Estimated by a model fitted to DFT

crystal	functional	remark	work of separation [J/m2]
Pmmn Cu3Al(100) on P-3m1 Co2AlSi2(11-20)	ML-estimated r2SCAN+rVV10	-	3.01
MnBi(10-10) (P63/mmc) on a CuTe(001) (Pmmn) substrate	ML-estimated r2SCAN+rVV10	-	0.26
Tm(0001) (P63/mmc) on a Ca4As2O(001) (I4/mmm) substrate	ML-estimated r2SCAN+rVV10	this method failed a lab check: work of separation	1.23
Pm-3m ScPt3(100) on F-43m InP(110)	ML-estimated r2SCAN+rVV10	this method failed a lab check: work of separation	2.64
CoPt(001) (P4/mmm) on a CaSnO3(10-14) (R-3) substrate	ML-estimated r2SCAN+rVV10	this method failed a lab check: work of separation	1.99
P6422 TaSi2(0001) on P6/mmm YGa2(0001)	ML-estimated r2SCAN+rVV10	-	2.95
TiAl3(001) (I4/mmm) on a BaSnO3(100) (Pm-3m) substrate	ML-estimated r2SCAN+rVV10	this method failed a lab check: work of separation	2.52
Ac(110) (Fm-3m) on a C(110) (Fd-3m) substrate	ML-estimated r2SCAN+rVV10	this method failed a lab check: work of separation	2.59
F-43m CdSe(110) on I4/mmm Pr2O2Te(103)	ML-estimated r2SCAN+rVV10	-	0.63
MoO2(010) (P21/c) on a ScB2(0001) (P6/mmm) substrate	ML-estimated r2SCAN+rVV10	-	4.11
F-43m LiAlSi(110) on Fm-3m SnF3(100)	ML-estimated r2SCAN+rVV10	-	1.44
Ba(110)–wurtzite-type AlN(11−20) interface	ML-estimated r2SCAN+rVV10	this method failed its lab check	1.19
PtSn2(111) (Fm-3m) on an Ag(110) (Fm-3m) substrate	ML-estimated r2SCAN+rVV10	-	1.75
NaF(100) (Fm-3m) on a ZnIn2Te4(100) (I-4) substrate	ML-estimated r2SCAN+rVV10	-	0.16
TbZn(111) (Pm-3m) on a ScAlN2(100) (Pmc21) [wurtzite (11-20)] substrate	ML-estimated r2SCAN+rVV10	this method failed a lab check: work of separation	2.07
LaTe(100) (Fm-3m) on a NiTe2(0001) (P-3m1) substrate	ML-estimated r2SCAN+rVV10	-	1.33